Source of all values: a machine-learned model estimating the named method's output, not calculations or measurements. Some random noise has been added.

Surrogate r2SCAN interfacial segregation energy for As on the Si sublattice where CoSi meets SiGe(100) (remark: an idealized interface): -1.1 eV.
Surrogate r2SCAN predicts the interfacial segregation energy for an interface between a-Dy2O3 and SiGe(100) containing an interstitial Ru atom (remark: an idealized interface; a learned potential made the glass) to be about -0.1 eV.
Checked the surrogate r2SCAN interfacial segregation energy (energy at the preferred interface site, taking the semiconductor interior as zero) for B on the Si sublattice at the ScRh3/Si(100) interface (remark: an idealized interface) and got -0.7 eV.
With exchange and correlation described by surrogate r2SCAN, the interface segregation energy for the Ag_i defect at the Si(110) face beneath a layer of Nb (remark: an idealized interface) is about -1.81 eV.
Based on surrogate r2SCAN, the dopant segregation energy for interstitial O at the buried interface of Mg2La (relaxed from COD 2206344)-covered Si(111) (remark: an idealized interface) is estimated at -2.08 eV.
With the surrogate r2SCAN functional, the interface segregation energy (referenced to the dopant inside the semiconductor, negative if the best interface site attracts it) for the RhIn/Si(100) heterointerface hosting an interstitial Ag atom (remark: an idealized interface) works out to about -2.41 eV.
The dopant segregation energy (best interface site relative to the semiconductor interior, negative if the interface is preferred) obtained with surrogate r2SCAN for one S atom in an interstitial position at the ScNi5 (relaxed from COD 1523295)/SiGe(110) interface (remark: an idealized interface) is -3.6 eV.
As for Al on the Ge sublattice placed at the Pd2Si-on-Ge(111) interface (remark: an idealized interface), the segregation energy (best interface site versus semiconductor bulk, negative values favour pile-up) with surrogate r2SCAN comes out at -1.0 eV.
Evaluating the dopant segregation energy for the Te_Si substitutional defect where TiAl3 (D022) meets Si(111) (remark: an idealized interface) with surrogate r2SCAN gives -2.16 eV.
The surrogate r2SCAN value of the interface segregation energy (referenced to the dopant inside the semiconductor, negative if the best interface site attracts it) for Cr at an interstitial site at the Si(110) face beneath a layer of Au (fcc) (remark: an idealized interface) is about -1.1 eV.
Evaluating the energy of segregation (dopant at the optimal interface site minus dopant in the semiconductor) for Ga occupying one Si site at the boundary between SiGe(110) and a film of AuCu (remark: an idealized interface) with surrogate r2SCAN gives about -1.09 eV.
Checked the surrogate r2SCAN dopant segregation energy for substitutional C placed at the CaSi (CrB type)-on-Ge(100) interface (remark: an idealized interface) and got -0.6 eV.
If you need the solute segregation energy (energy with the dopant at its preferred interface site less that with it in the semiconductor) for one Hf atom in an interstitial position at the Si(100) face beneath a layer of La5Si3 (relaxed from COD 1531377) (remark: an idealized interface), surrogate r2SCAN gives about -1.8 eV.
